Estimates for ideal, clean interfaces

ML-predicted r2SCAN+rVV10 predicts that Rh(001) deposited on In2O3(11−20) (corundum structure) (remark: this method failed a lab check: a work of adhesion's change between two substrates) has a work of separation W_sep of 2 J/m2.

ML-predicted r2SCAN+rVV10 gives Ir(111) [Fm-3m] deposited on TiSb2(101) [I4/mcm] a work of separation W_sep of 3.41 J/m2.

ML-predicted r2SCAN+rVV10 gives CaUO4(01-12) [R-3m] deposited on AlInP2(001) [P-4m2] [zincblende (100)] a work of separation W_sep of 0.64 J/m2.

ML-predicted r2SCAN+rVV10 predicts that Cu(110) [Fm-3m] deposited on CdZnTe2(112) [P-4m2] [zincblende (110)] (remark: this method failed a lab check: work of separation) has a work of separation W_sep of 1.54 J/m2.

ML-predicted r2SCAN+rVV10 predicts that ZrS(001) [P4/nmm] deposited on TiN(100) [Fm-3m] has a work of separation W_sep of 0.85 J/m2.

ML-predicted r2SCAN+rVV10 predicts that Al(100) [Fm-3m] deposited on Hf3Ge2(111) [P4/mbm] has a work of separation W_sep of 3.07 J/m2.

ML-predicted r2SCAN+rVV10 gives Fm-3m LaS(100) on Pm-3m ZrIr3(110) a work of separation W_sep of 2.79 J/m2.

ML-predicted r2SCAN+rVV10 gives Ta5N6(0001) [P6_3/mcm] deposited on SnS(100) [Pnma] (remark: this method failed a lab check: work of separation) a work of separation W_sep of 1.99 J/m2.

ML-predicted r2SCAN+rVV10 predicts that LiPb(11-20) [R-3m] deposited on Pd4S(100) [P-42_1c] has a work of separation W_sep of 2.41 J/m2.

ML-predicted r2SCAN+rVV10 gives IrO2(100) [P4_2/mnm] deposited on TlBiTe2(10-14) [R-3m] (remark: this method failed a lab check: work of separation) a work of separation W_sep of 1.51 J/m2.

ML-predicted r2SCAN+rVV10 predicts that Sc3InN(100) [Pm-3m] deposited on Ta4N5(100) [I4/m] has a work of separation W_sep of 3.69 J/m2.

ML-predicted r2SCAN+rVV10 predicts that MoS2(0001) [R3m] deposited on CaMg2N2(0001) [P-3m1] has a work of separation W_sep of 0.57 J/m2.

ML-predicted r2SCAN+rVV10 predicts that R-3m Bi2Se3(0001) on R-3m Sr2NI(0001) has a work of separation W_sep of 0.15 J/m2.

ML-predicted r2SCAN+rVV10 gives PaN(100) [Fm-3m] deposited on Mo3Al2C(100) [P4_132] a work of separation W_sep of 3.17 J/m2.

ML-predicted r2SCAN+rVV10 predicts that P63/mmc Zn(10-10) on Im-3m W(100) has a work of separation W_sep of 3.63 J/m2.

ML-predicted r2SCAN+rVV10 gives LaZn(111) [Pm-3m] deposited on 4H SiC(0001)A (remark: this method failed a lab check: work of separation) a work of separation W_sep of 3.66 J/m2.